Within ML-DFT-r2SCAN, Ba3B10O17Br2 in C2/c (remark: without LO-TO splitting) is found to have a highest phonon wavenumber at q = 0 (without LO–TO splitting) of 1521 cm^-1. Within ML-DFT-r2SCAN, Bi2Te3As4O15 in P1, No. 1 (remark: without LO-TO splitting) is found to have a highest phonon wavenumber at q = 0 (without LO–TO splitting) of 855 cm^-1.